This document contains no calculations or measurements, only machine-learned estimates of what each named method would give. Some random noise has been added.

The relaxed interfacial work of separation for an interface holding a sheet density of 7.4e14 O atoms per cm² between titanium aluminide (101) and ZrO2-terminated barium zirconate (001) (cubic perovskite type) (remark: not checked against measurements), according to surrogate DFT (r2SCAN), is 1.04 J/m².
Within the surrogate DFT (r2SCAN) approximation, the relaxed work of adhesion for palladium(001) on ruthenium dioxide (101) (rutile type) with Mg at an areal density of 13.0 nm^-2 trapped beneath the film (remark: not checked against measurements) takes the value 2.0 J/m².
In the case of niobium(110) on lanthanum oxide (0001) (A-type sesquioxide type) with 3.2 atoms of S per square nanometre where the two meet (remark: this method failed a lab check: a work of adhesion's change between two substrates), the relaxed work of separation (cost per unit area of detaching the film, with the impurity on the more favourable face) from surrogate r²SCAN+rVV10 is 1.6 J/m².
In the surrogate DFT (r2SCAN) description of the silver(111)/pentamolybdenum trisilicide (101) (W5Si3 type) stack with 9.6e14 atoms/cm² of O between the layers (remark: not checked against measurements), the impurity-modified work of separation is 0.5 J/m².
Next is the rhodium(001)/aluminum fluoride (10-10) (rhombohedral trifluoride type) stack with 5.0 atoms/nm² of Zr between the layers (remark: not checked against measurements), where surrogate DFT (r2SCAN) puts the relaxed work of separation (cost per unit area of detaching the film, with the impurity on the more favourable face) at 0.79 J/m².
The relaxed work of separation (cost per unit area of detaching the film, with the impurity on the more favourable face) that surrogate DFT (r2SCAN) assigns to yttrium fluoride (010) (β-YF3 type) covered first with 6.3 atoms/nm² of Cl and then with yttrium(0001) (remark: not checked against measurements) is 0.6 J/m².
Using surrogate DFT (r2SCAN), we find that the relaxed separation energy per unit area for a film of antimony(0001) on V-terminated SrVO3(001) (cubic perovskite type) with 9.8 atoms of O per square nanometre at the interface (remark: not checked against measurements) is 1.4 J/m².
